ML estimates for known or invented materials:

We ran ML-HSEsol on MgCdS2 in Pnma and found that its predicted energy band gap is 3.04 eV.
We ran ML-DFT-HSE06 on TcAl7Bi24O48 in P1 and found that its predicted energy band gap is 2.18 eV.
We ran ML-DFT-HSE06 on Ni7CuMnMg24O33 in P3 and found that its predicted energy band gap is 2.12 eV.
When C5H12N8O8 in I-4 is calculated with ML-DFT-HSE06, the predicted energy band gap is 4.85 eV.